Predictions of a model fitted to DFT for real and hypothetical materials (not calculations)

At the ML-r2SCAN+rVV10 with HSE06 band edges level, the Ti$_6$O(10-11)/CaSO$_4$(010) interface (remark: this method failed a lab check) shows a Φ$_{Bn}$ of 2.37 eV.